# Values estimated by a neural network for real and hypothetical materials (not calculations)

With ML-r²SCAN, we obtain for InP3 on top of BeTe (001) an interfacial energy of 0.75 J/m^2.
Calculations on Sc5Sn3 on AlN(000-1) with ML-r²SCAN yield an interfacial energy of 1.53 J/m^2.
Calculations on Be5Au on top of AlP (001) with ML-r²SCAN yield an interfacial energy of 1.05 J/m^2.
Calculations on Pd on top of AlP (001) with ML-r²SCAN yield an interfacial energy of -1.47 J/m^2.
Calculations on Cu2As on top of AlGaSb2 (001) with ML-r²SCAN yield an interfacial energy of 0.32 J/m^2.
Calculations on V3Rh on top of AlGaSb2 (110) with ML-r²SCAN yield an interfacial energy of 0.81 J/m^2.
Calculations on BeCo on top of diamond (110) with ML-r²SCAN yield an interfacial energy of 3.74 J/m^2.
With ML-r²SCAN, we obtain for Cr3Ge on top of InAlAs2 (110) an interfacial energy of 1.77 J/m^2.
Calculations on Ti3Sb on top of Ga2AsSb (001) with ML-r²SCAN yield an interfacial energy of 0.10 J/m^2.
Calculations on Ta2Co on top of GaN (0001) with ML-r²SCAN yield an interfacial energy of 0.94 J/m^2.
Calculations on YSb on top of CdTe (110) with ML-r²SCAN yield an interfacial energy of -0.27 J/m^2.
Calculations on ZrB2 on top of β-Ga2O3 (100) with ML-r²SCAN yield an interfacial energy of -1.19 J/m^2.
Calculations on HfIr3 on top of Si (110) with ML-r²SCAN yield an interfacial energy of -0.23 J/m^2.
With ML-r²SCAN, we obtain for ZrCr2 on CdSe(000-1) an interfacial energy of -0.27 J/m^2.
Calculations on ZrMo2 on top of InP (001) with ML-r²SCAN yield an interfacial energy of -0.45 J/m^2.
With ML-r²SCAN, we obtain for HfNi2Si2 on Ga2AsP(110) an interfacial energy of 1.16 J/m^2.